Surrogate-model predictions

At the ML-r2SCAN+rVV10 level, Pm-3m YZn(100) on Pm-3n W(111) shows a work of separation W_sep of 4.18 J/m².
At the ML-r2SCAN+rVV10 level, cubic FeRh (100) grown on cubic KCl (100) (remark: this method failed a lab check: work of separation) shows a work of separation W_sep of 0.68 J/m².
At the ML-r2SCAN+rVV10 level, cubic Pd3Sn (111) grown on rhombohedral AlF3 (0001) (remark: this method failed a lab check: work of separation) shows a work of separation W_sep of 0.38 J/m².
According to ML-r2SCAN+rVV10, pyrochlore Bi2Ir2O7 (100) grown on cubic C (100) (remark: this method failed a lab check: work of separation) has a work of separation W_sep of 2.03 J/m².
According to ML-r2SCAN+rVV10, hexagonal Nb5N6 (10-10) grown on cubic TmAu (110) has a work of separation W_sep of 3.33 J/m².
According to ML-r2SCAN+rVV10, tetragonal Pd4Se (110) grown on hexagonal WC (10-11) has a work of separation W_sep of 4.37 J/m².
At the ML-r2SCAN+rVV10 level, P63/mmc Ho(10-10) on I4/mmm HfH2(112) shows a work of separation W_sep of 2.67 J/m².
According to ML-r2SCAN+rVV10, α-W (111) grown on CsCl-type VTc (111) has a work of separation W_sep of 8.28 J/m².
According to ML-r2SCAN+rVV10, cubic CoAl (100) grown on tetragonal ThOS (001) (remark: this method failed a lab check: work of separation) has a work of separation W_sep of 3.13 J/m².
At the ML-r2SCAN+rVV10 level, L21 Co2FeGa (100) grown on B2 NdCd (110) shows a work of separation W_sep of 3.01 J/m².
At the ML-r2SCAN+rVV10 level, R-3m NiCl2(0001) on C2/m Ga2O3(100) shows a work of separation W_sep of 0.3 J/m².
At the ML-r2SCAN+rVV10 level, tetragonal Nb4O5 (101) grown on B35 CoSn (10-10) shows a work of separation W_sep of 2.3 J/m².